Surrogate-model predictions

Within estimated r2SCAN+rVV10, Fm-3m Cu(110) on Pnma TiSi(001) is found to have a work of interfacial separation of 2.89 J/m^2. CuZn(110) on N-ended TaN(11−21) (ε-TaN structure) was studied in estimated r2SCAN+rVV10 (remark: this method has passed no lab check, and failed one on pairs that react), where its work of separation (WoS) equals 2.12 J/m^2. the RuAl(110)/SrS₂(001) interface was studied in estimated r2SCAN+rVV10 (remark: this method failed a lab check: work of separation), where its work of interfacial separation equals 2.65 J/m^2. Within estimated r2SCAN+rVV10, P-31m CaSb2O6(10-12) on Cmcm MgTi2O5(110) is found to have a work of interfacial separation of 1.41 J/m^2. the Co₂Si(100)/YbHg(110) interface was studied in estimated r2SCAN+rVV10, where its work of interfacial separation equals 3.07 J/m^2. the YZn(100)/Ta₃I₇(001) interface was studied in estimated r2SCAN+rVV10 (remark: this method failed a lab check: work of separation), where its work of interfacial separation equals 0.87 J/m^2. Within estimated r2SCAN+rVV10, the interface between Re(0001) and YAlO₃(010) (orthorhombic perovskite structure) (remark: this method failed a lab check: a work of adhesion's change between two substrates) is found to have a work of separation (WoS) of 2.03 J/m^2. the NbTe₄(111)/YB₁₂(111) interface was studied in estimated r2SCAN+rVV10, where its work of interfacial separation equals 1.62 J/m^2. the interface between Ru(0001) and Si-terminated Mo₃Si(110) (A15 structure) was studied in estimated r2SCAN+rVV10 (remark: this method has passed no lab check, and failed one on pairs that react), where its work of separation (WoS) equals 4.56 J/m^2. Pnma MoO3(100) on R-3m Th3N4(01-15) was studied in estimated r2SCAN+rVV10, where its work of interfacial separation equals 1.57 J/m^2. the Tm(0001)/CsBr(100) interface was studied in estimated r2SCAN+rVV10 (remark: this method failed a lab check: work of separation), where its work of interfacial separation equals 0.59 J/m^2. the Sn(100)/Ba₂BiSbO₆(101̄4) interface was studied in estimated r2SCAN+rVV10 (remark: this method failed a lab check: work of separation), where its work of interfacial separation equals 0.84 J/m^2. Im-3m Fe(110) on R-3c Ga2O3(10-11) was studied in estimated r2SCAN+rVV10 (remark: this method failed a lab check: work of separation), where its work of interfacial separation equals 2.33 J/m^2. Within estimated r2SCAN+rVV10, the SrGd₂O₄(001)/rhombohedral GeTe(112̄0) interface is found to have a work of interfacial separation of 0.61 J/m^2. Within estimated r2SCAN+rVV10, Pm-3m CoGa(110) on Pmn21 TaIrTe4(001) is found to have a work of interfacial separation of 0.69 J/m^2. the LaPb₃(100)/ZrTe(101̄0) interface was studied in estimated r2SCAN+rVV10, where its work of interfacial separation equals 0.98 J/m^2. the Fe(110)/Cs(100) interface was studied in estimated r2SCAN+rVV10, where its work of interfacial separation equals 0.76 J/m^2. the interface between NiAl(110) and HfSiO₄(100) (zircon structure) was studied in estimated r2SCAN+rVV10 (remark: this method failed a lab check: a work of adhesion's change between two substrates), where its work of separation (WoS) equals 0.82 J/m^2. the SmSI(0001)/InGaP₂(100) [zincblende (110)] interface was studied in estimated r2SCAN+rVV10, where its work of interfacial separation equals 0.22 J/m^2. Fd-3m Si(110) on Fm-3m Mg2Si(110) was studied in estimated r2SCAN+rVV10, where its work of interfacial separation equals 1.98 J/m^2. the Zn(0001)/YMg(100) interface was studied in estimated r2SCAN+rVV10, where its work of interfacial separation equals 2.32 J/m^2. Fm-3m Co2FeAl(110) on I4/mmm Bi2O2Se(103) was studied in estimated r2SCAN+rVV10 (remark: this method failed a lab check: work of separation), where its work of interfacial separation equals 1.62 J/m^2. Within estimated r2SCAN+rVV10, Im-3m V(100) on P-3m1 SrZn2P2(0001) (remark: this method failed a lab check: work of separation) is found to have a work of interfacial separation of 2.81 J/m^2. Im-3m Ta(111) on R-3m RbSmSe2(10-11) was studied in estimated r2SCAN+rVV10 (remark: this method failed a lab check: work of separation), where its work of interfacial separation equals 1.31 J/m^2. Within estimated r2SCAN+rVV10, the Sc₂C(0001)/LaZn(110) interface is found to have a work of interfacial separation of 1.96 J/m^2. Within estimated r2SCAN+rVV10, the W₂C(010)/LaCuOSe(101) interface (remark: this method failed a lab check: work of separation) is found to have a work of interfacial separation of 2.13 J/m^2. Within estimated r2SCAN+rVV10, the SiC(110) [F4̄3m]/Hg₃S₂Cl₂(100) interface is found to have a work of interfacial separation of 1.74 J/m^2. Pm-3m LaMg(111) on Pm-3m YZn(111) was studied in estimated r2SCAN+rVV10, where its work of interfacial separation equals 2.2 J/m^2. Within estimated r2SCAN+rVV10, the TaTe₂(201̄)/LaPb₃(100) interface is found to have a work of interfacial separation of 1.17 J/m^2. the NbAs(101)/WC(101̄1) interface was studied in estimated r2SCAN+rVV10, where its work of interfacial separation equals 3.7 J/m^2. Within estimated r2SCAN+rVV10, the ScSi(010)/Ru₅Si₃(110) interface is found to have a work of interfacial separation of 4.21 J/m^2. P63/mcm Hf5Al3N(10-10) on Fm-3m Co2MnGa(110) was studied in estimated r2SCAN+rVV10, where its work of interfacial separation equals 3.86 J/m^2.